{"formula": "Ca3La3Mg2ZnPt", "sg": "P1", "xc": "ML-r2SCAN", "interband imaginary permittivity ε″ at 3 eV": 5.97}
{"formula": "Ca3Au7Ga2", "sg": "#139", "xc": "ML-r2SCAN", "interband imaginary permittivity ε″ at 3 eV": 5.50}
{"formula": "ZrZnRhIn", "sg": "#216", "xc": "ML-r2SCAN", "interband imaginary permittivity ε″ at 3 eV": 17.7}
{"formula": "CoTaNb2O5", "sg": "#38", "xc": "ML-r²SCAN+U", "interband imaginary permittivity ε″ at 3 eV": 8.0}
{"formula": "Nb5Ga2As", "sg": "#69", "xc": "ML-r2SCAN", "interband imaginary permittivity ε″ at 3 eV": 17.8}
{"formula": "NiIrTi2", "sg": "#8", "xc": "ML-r2SCAN", "interband imaginary permittivity ε″ at 3 eV": 22.1}
{"formula": "Ta3Cr2Rh", "sg": "#123", "xc": "ML-r2SCAN", "interband imaginary permittivity ε″ at 3 eV": 21.3}
{"formula": "Ba2InSbP", "sg": "#11", "xc": "ML-r²SCAN+rVV10", "interband imaginary permittivity ε″ at 3 eV": 9.3}